Estimates, from a fitted model

# ML-estimated lattice constant a [Å]; ML-estimated highest optical mode frequency [THz]; ML-estimated thermal conductivity k [W/(cm K)]; ML-estimated melting temperature [K]
AlCoSeO (I-42d), 4.389, 19.5, 0.048, 1502
tetragonal Zr2MnPdTe2 (I-42d), 7.82, 7.36, 0.025, 1595
hexagonal Sc5GaSn3 (P6_3/mcm), 8.57, 8.51, 0.036, 1867
hexagonal Zr5Pb4 (P6_3/mcm), 9.16, 6.74, 0.067, 1847
FeCu8 (I4/mmm), 6.59, 7.78, 0.74, 1141
rhombohedral Ba3CoYbO6 (R-3c), 10.46, 18.1, 0.014, 1818
tetragonal SmGe5Ir (P4/mmm), 5.262, 7.92, 0.08, 1299
tetragonal BaYFeCu0.75Ni0.25O4.95 (P4mm), 3.832, 20.1, 0.036, 1728